Formula	Symmetry	Method	ρ(300 K) [uOhm cm]
HfZr₂Sb	P6₃/mmc, #194	ML-PBEsol with spin–orbit coupling	54